# Output of a DFT surrogate for possibly hypothetical materials

GaLiTe₂O₈ (P2/c, monoclinic), N incorporated on the Te sublattice / ML-r²SCAN with HSE06 band edges (remark: further charges may be stable) / (-1/0) acceptor level above the valence band 1.95 eV